Predictions of a model fitted to DFT for possibly hypothetical materials (not first-principles results)

With ML-r2SCAN, we obtain for Sn3PdN2 (space group P4mm) a shear elastic modulus of 40.1 GPa.
Calculations on CoInSeO6 (space group P312) with ML-r²SCAN+U yield a shear elastic modulus of 104 GPa.
Calculations on CaScFe5Pd2 (space group Cmcm) with ML-r2SCAN yield a shear elastic modulus of 44.4 GPa.
With ML-r²SCAN+rVV10, we obtain for ScGa(DyO3)2 (space group R-3) a shear elastic modulus of 82 GPa.
With ML-r2SCAN, we obtain for Y2Bi12AlRuO24 (space group R-3) a shear elastic modulus of 29.9 GPa.
Calculations on beta-tin tungstate with ML-r2SCAN yield a shear elastic modulus of 13.9 GPa.
With ML-r2SCAN, we obtain for Sc8La3OS4 (space group R-3m) a shear elastic modulus of 40.0 GPa.
Calculations on CdZn2S3 (space group Cmc21) with ML-r²SCAN+rVV10 yield a shear elastic modulus of 27.2 GPa.
Calculations on Au4Ga2Sn (space group Cmmm) with ML-r2SCAN yield a shear elastic modulus of 19.8 GPa.
Calculations on C13H10O5 (space group P-1) with ML-r²SCAN+U yield a shear elastic modulus of 6.0 GPa.
Calculations on MgTaWO6 (space group P42nm) with ML-r²SCAN+U yield a shear elastic modulus of 101 GPa.
With ML-r²SCAN+U+rVV10, we obtain for MnGe2F6 (space group C2/c) a shear elastic modulus of 9.6 GPa.
Calculations on NaLaGa2O6 (space group Pmn21) with ML-r2SCAN yield a shear elastic modulus of 69 GPa.
Calculations on Ta2Mg2Ir2GaAl (space group P-4m2) with ML-r2SCAN yield a shear elastic modulus of 74 GPa.
With ML-r2SCAN, we obtain for Ra3Ta2Nb2O13 (space group C2/c) a shear elastic modulus of 40.7 GPa.
Calculations on LiGa2Ni6As3 (space group Pmn21) with ML-r2SCAN yield a shear elastic modulus of 55 GPa.
With ML-r²SCAN+U, we obtain for SrInFe4O7 (space group Pna21) a shear elastic modulus of 35.8 GPa.
With ML-r²SCAN+rVV10, we obtain for La2CdO2Se2 (space group P42/nmc) a shear elastic modulus of 35.3 GPa.
Calculations on MgMnGa (space group P21/m) with ML-r2SCAN yield a shear elastic modulus of 37.2 GPa.
With ML-r2SCAN, we obtain for Rb3Mn2O8 (space group R-3m) a shear elastic modulus of 14.7 GPa.
With ML-r²SCAN+D4, we obtain for germanium selenide (space group Cmc21) a shear elastic modulus of 15.8 GPa.
With ML-r2SCAN, we obtain for Y5RhAu2 (space group Pbam) a shear elastic modulus of 21.2 GPa.
Calculations on Ni6Be7Al3 (space group P4/mmm) with ML-r2SCAN yield a shear elastic modulus of 95 GPa.
With ML-r2SCAN, we obtain for Rb4Li4HfZrSe8 (space group Pmmm) a shear elastic modulus of 16.0 GPa.
Calculations on Ta6W5Pt (space group Immm) with ML-r²SCAN+rVV10 yield a shear elastic modulus of 110 GPa.
With ML-r2SCAN, we obtain for TiAl3V8Co2 (space group I4mm) a shear elastic modulus of 79 GPa.
With ML-r2SCAN, we obtain for SrPoSi2O7 (space group C2) a shear elastic modulus of 47.7 GPa.
With ML-r2SCAN, we obtain for Ac8LuSc7SbAsSe12S8I2 (space group P1) a shear elastic modulus of 31.0 GPa.
With ML-r²SCAN+rVV10, we obtain for SiAs2S5 (space group C2) a shear elastic modulus of 9.6 GPa.
With ML-r2SCAN, we obtain for BaTi2Ge (space group P42/n) a shear elastic modulus of 23.8 GPa.
Calculations on HoScRu (space group Pnma) with ML-r2SCAN yield a shear elastic modulus of 29.6 GPa.
With ML-r²SCAN+rVV10, we obtain for Ti2Te3 (space group P21/m) a shear elastic modulus of 30.5 GPa.